Values estimated by a neural network for materials that may not exist.

With ML-r²SCAN, we obtain for orthorhombic Ba<sub>2</sub>RhPdSn<sub>4</sub> in Amm2 an intraband plasma frequency of 3.90 eV. Calculations on tetragonal Ni<sub>12</sub>In<sub>5</sub> in I4/m with ML-r²SCAN yield an intraband plasma frequency of 3.33 eV.